According to ML-r2SCAN+U+rVV10, Br8 Ca3 Mn1 [R-3m] has a ΔEf of -2.0 eV atom⁻¹.

According to ML-hybrid DFT (HSE06), Ca2 Cu16 H18 N4 [P-1] has an estimated bandgap of 0.1 eV.